Machine-learning estimates, not calculations

Task: estimate the surrogate HSE result for Sb on C's site next to vanadium (V, which isn't a vacancy) on C's site in C (space group Fd-3m).
Answer: complex binding energy (positive = bound) for Sb_C^• + vanadium_C^× -> (Sb_C-vanadium_C)^• -0.14 eV

Q: What does surrogate HSE give for a nickel–vacancy defect pair (Ni_i–V_N) in GaN (remark: shallow levels aren't counted)?
A: The trap level E_t − E_v (3+/2+) is 0.27 eV.

Q: What does ML-estimated HSE give for Li on Hf's site next to Y on Hf's site in monoclinic HfO2 (space group P21/c)?
A: The complex binding energy (positive = bound) for Li_Hf^• + Y_Hf′ -> (Li_Hf-Y_Hf)^× is 0.95 eV.

Q: What does surrogate r²SCAN give for diffusion of interstitial zinc in 3C-SiC (space group F-43m) (neutral)?
A: The migration barrier is 2.08 eV.

Task: estimate the estimated HSE result for a tellurium–boron defect pair (Te_N–B_Si) in beta-Si3N4 (space group P63/m).
Answer: complex binding energy (positive = bound) for B_Si^× + Te_N^•• -> (B_Si-Te_N)^•• 2.51 eV

Task: estimate the surrogate HSE result for a germanium–gallium defect pair (Ge_Sn–Ga_Sn) in rutile SnO2 (space group P42/mnm) (remark: shallow levels aren't counted).
Answer: trap level E_t − E_v (+/0) 0.37 eV

Q: What does ML-estimated HSE give for a hydrogen–lithium defect pair (H_i–Li_Hf) in ordered Hf0.5Zr0.5O2 (space group Pc) (ordered mixed crystal)?
A: The complex binding energy (positive = bound) for neutral defects is 5.09 eV.

Q: What does ML-HSE give for interstitial Fe next to interstitial H in zinc-blende ZnS (space group F-43m) (remark: shallow levels aren't counted)?
A: The trap level E_t − E_v (+/0) is 1.91 eV.

Task: estimate the ML-HSE result for a cobalt–sulfur defect pair (Co_i–S_F) in α-CaF2 (remark: shallow levels aren't counted).
Answer: trap depth E_c − E_t (4+/3+) 7.77 eV

Task: estimate the surrogate HSE result for a germanium–arsenic defect pair (Ge_B–As_B) in cubic BAs (space group F-43m).
Answer: complex binding energy (positive = bound) for E_F at midgap -0.35 eV

Q: What does surrogate HSE give for a potassium–tungsten defect pair (K_i–W_Zr) in baddeleyite (ZrO2)?
A: The complex binding energy (positive = bound) for neutral defects is 0.83 eV.

Task: estimate the estimated HSE result for an oxygen–bismuth defect pair (O_Si–Bi_Si) in Si.
Answer: complex binding energy (positive = bound) for neutral defects 1.82 eV